## As4Ni3Pd5Pt2Sm2 (space group P2/c)
ML-r²SCAN results
formation energy: -0.7 eV per atom